Machine-learning estimates, not calculations

When the Lu_Hf-N_O complex in monoclinic HfO2 is calculated with estimated HSE06 (remark: shallow levels aren't counted), the transition level above valence band (+4/+3) is 0.73 eV. When the nearest-neighbour configuration of Pd at a site normally held by Si and a single Mg atom replacing Ge in zinc-blende SiGe (space group F-43m) (an ordered alloy) is calculated with surrogate HSE06 (remark: shallow levels aren't counted), the position of the +1/0 level above the VBM is 0.04 eV. When F on the O site complexed with interstitial vanadium in β-Ga2O3 is calculated with ML-HSE06 (remark: shallow levels aren't counted), the trap level E_t − E_v (2+/+) is 3.52 eV. We ran ML-estimated HSE06 on the W_Zr-F_i complex in baddeleyite (ZrO2) (remark: shallow levels aren't counted) and found that its transition level above valence band (-1/-2) is 4.93 eV. When F on O's site next to interstitial O in low quartz (SiO2) is calculated with ML-estimated HSE06 (remark: shallow levels aren't counted), the +1/0 level relative to the VBM is 1.49 eV.